Values estimated by a neural network for known or invented materials (not simulated directly)

formula; symmetry; theory; bulk modulus B0 [GPa]
MgAu2GeS4; F-43m; ML-r2SCAN; 58